SmIrSbO6 (space group P312)
functional: ML-PBEsol+U
birefringence: 0.416